Rough figures, taken from calculations and perturbed at random

* α-quartz silicon dioxide (P3_221, no. 154), vacancy-assisted diffusion of substitutional F on O sites, +1 charge state: approximate HSE06 (remark: r2SCAN's barrier changed by +0.31 eV from the smaller supercell to the larger, so it may not be converged in the cell's size; The r2SCAN search in 72 sites also met a path whose top is at only about 4.1 eV; At the highest saddle the closed shell isn't the lowest electronic state) migration barrier for 3D diffusion 5.52 eV
* polar orthorhombic hafnium dioxide (Pca2_1, no. 29), migration of the Ag interstitial, +1 charge state: approximate r²SCAN migration barrier height along [0 0 1] 1.23 eV
* zinc-blende boron arsenide (F-43m, no. 216), vacancy-assisted diffusion of substitutional Te on As sites, -2 charge state: approximate HSE06 (remark: In r2SCAN the search met a form with two or more host atoms on other elements' sites, 8.0 eV under the path's top; The r2SCAN search in 64 sites also met a path whose top is at only about 7.8 eV; The program warned of excitonic_instability at the lowest form or on the highest hop, so an electronic state may not be the lowest) migration barrier for 3D diffusion 9.16 eV
* hexagonal lanthanum(III) oxide (P-3m1, no. 164), vacancy-assisted diffusion of substitutional C on O sites, neutral: approximate r²SCAN migration barrier in the (0 0 1) plane 0.83 eV
* corundum aluminium oxide (R-3c, no. 167), migration of the H interstitial, +1 charge state: approximate HSE06 migration barrier for 3D diffusion 0.88 eV
* MgO (Fm-3m), P migration by the interstitial mechanism, rock-salt, charge -1: approximate r²SCAN migration barrier for 3D diffusion 1.52 eV
* β-gallia (C2/m, no. 12), migration of the La interstitial, +3 charge state: approximate r²SCAN (remark: r2SCAN's barrier changed by +0.32 eV from the smaller supercell to the larger, so it may not be converged in the cell's size; In r2SCAN a form with the displaced host atom further from the guest, or the host further rearranged, lies up to 0.8 eV below the lowest compact form; The r2SCAN search in 90 sites also met a path whose top is at only about 1.1 eV) migration barrier height along [0 1 0] 1.56 eV